Calculated results with some random noise added

We ran approximate HSE06 on a fluorine atom occupying an oxygen site beside barium replacing a hafnium atom in monoclinic HfO2 (remark: the host may rearrange around Ba_Hf(0)) and found that its neutral complex dissociation energy is 4.68 eV.
When a complex of substitutional La on the Al site and C on the Al sublattice at nearest-neighbour separation in α-Al2O3 (R-3c) is calculated with approximate HSE06 (remark: C_Al–La_Al(+3) may not be converged; the host may rearrange around C_Al–La_Al(+3)), the Fermi-level-dependent binding energy at the valence band's top is -0.36 eV.
We ran approximate HSE06 on a complex of substitutional N on the Ge site and C occupying one Ge site at nearest-neighbour separation in germanium and found that its binding energy associated with C_Ge(0) + N_Ge(-1) + e⁻ → C_Ge–N_Ge(-2) is 0.65 eV.
When a single Sc atom replacing Mg and N occupying one O site side by side in rock-salt MgO is calculated with approximate HSE06, the Fermi-level-dependent binding energy at the conduction band's bottom is 0.76 eV.
We ran approximate HSE06 on C on O's site next to F on O's site in β-Ga2O3 (C2/m) (remark: C_O–F_O(+6) may not be converged; C_O(+5) may not be converged) and found that its reaction energy gain for C_O(+5) + F_O(+1) → C_O–F_O(+6) is -1.4 eV.
When Si on B's site next to a vacancy of N in h-BN (P63/mmc) is calculated with approximate HSE06, the complex binding energy for total charge -2 is 3.26 eV.
When substitutional Zn on the Ga site in the first coordination shell of Fe substituting for Ga in wurtzite GaN is calculated with approximate HSE06, the binding energy (positive if they attract) (Fe_Ga(0) + Zn_Ga(-1) → Fe_Ga–Zn_Ga(-1)) is -0.16 eV.
We ran approximate HSE06 on a nearest-neighbor pair of a vacant Si site and N at a C site in 4H-SiC (P63mc) (remark: N_C–v_Si can rearrange into a lower defect; v_Si can rearrange into a lower defect) and found that its energy gain upon N_C(+1) + v_Si(0) → N_C–v_Si(+1) is 0.22 eV.
When Sc occupying one Al site in the first coordination shell of the Li_Al substitutional defect in wurtzite AlN is calculated with approximate HSE06, the pair binding energy (Li_Al(-1) + Sc_Al(0) → Li_Al–Sc_Al(-1)) is -0.19 eV.
When Ge on Y's site next to Si on Y's site in cubic Y2O3 is calculated with approximate HSE06, the binding energy for Ge_Y(-1) + Si_Y(+1) → Ge_Y–Si_Y(0) is 1.25 eV.
We ran approximate HSE06 on the F_O-Sn_In complex in bixbyite In2O3 and found that its association energy for F_O(+1) + Sn_In(+1) → F_O–Sn_In(+2) is -0.42 eV.
We ran approximate HSE06 on a complex of Ca replacing a La atom and Si replacing an Al atom in rhombohedral LaAlO3 and found that its binding energy (Fermi level at the conduction band's bottom) is -0.04 eV.
When Ga replacing a Zr atom paired with substitutional Ti on the Zr sublattice in monoclinic ZrO2 (P21/c) is calculated with approximate HSE06, the binding energy for Ga_Zr(0) + Ti_Zr(0) → Ga_Zr–Ti_Zr(0) is 0.27 eV.
We ran approximate HSE06 on a complex of the Mo vacancy and a vacancy on the Mo sublattice at nearest-neighbour separation in 2H-MoS2 (P63/mmc) (remark: v_Mo–v_Mo can rearrange into a lower defect) and found that its charge-conserving binding energy for v_Mo(-1) + v_Mo(-1) → v_Mo–v_Mo(-2) is 2.44 eV.
When the Pt-on-Si substitution with the Te-on-Si substitution as its nearest neighbour in silicon is calculated with approximate HSE06, the binding energy (positive if they attract) (between neutral defects) is 1.85 eV.
When the Sr_Hf-H_i pair in HfZrO4 (Pc) (an ordered alloy) is calculated with approximate HSE06, the pair binding energy for a Fermi level at the conduction band's bottom is 0.42 eV.